Estimates only: a machine-learned model predicted what each named method would give, and no value below is a calculation or measurement. Some random noise has been added.

Evaluating the total association energy (energy released when the vacancy and all dopants come together, all species neutral) for the SSb3V cluster in Si-I with ML-HSE06 hybrid DFT gives 7.55 eV.
[ML-HSE06 hybrid DFT] The association energy for neutral defects (energy released on pairing) for a complex of a vacant O site and Ta substituting for Sn in rutile stannic oxide (P42/mnm) is -0.64 eV.
For one Ta atom in an interstitial position at the interface that Si (111) forms with Sc₅Si₃ (Mn5Si3 type) (remark: an idealized interface), ML-r2SCAN meta-GGA gives the best-site segregation energy as -2.7 eV.
We consider a film of Pd (111) on PdCoO₂ (01-12) (delafossite type) with O at a coverage of 1/2 ML at the interface (remark: this method has passed no lab check, and failed one on pairs that react), for which the ML-r2SCAN+rVV10 interfacial work of separation (both surfaces relaxed, impurity retained by the one that binds it more strongly) is 1.4 J m⁻².
Within ML-HSE06 hybrid DFT, the capture energy (drop in energy on adding one neutral interstitial to the neutral cluster) for the S4V cluster in diamond-cubic Ge (Fd-3m) with F at an interstitial site attached comes to 1.52 eV.
Estimated relaxed separation work for a film of Sn (100) on TaN (10-11) (ε-TaN structure) with 1.25 ML of Mn at the interface (remark: not checked against measurements) (ML-r2SCAN meta-GGA): 3.30 J m⁻².
If ML-r2SCAN meta-GGA is used for the ZrGe (FeB type)/Si (111) interface with substitutional N (remark: an idealized interface), the resulting segregation energy (minimum dopant energy over interface sites minus its energy within the semiconductor) is -3.59 eV.
The ML-HSE06 hybrid DFT prediction for the pair binding energy (isolated defects minus complex) for neutral defects of the Ru_{Ge}-Cl_{Ge} associate in diamond-cubic Ge is about 1.72 eV.
Note that the ML-HSE06 hybrid DFT E_bind for neutral defects (positive = bound) for interstitial H next to interstitial Hf in tetragonal SrTiO3 (I4/mcm) is 0.6 eV.
The ML-r2SCAN meta-GGA number for the interfacial dopant segregation energy of an interstitial Fe atom at the plane of contact between LaOs₂ (relaxed from COD 1537874) and Si (111) (remark: an idealized interface) is about -1.97 eV.
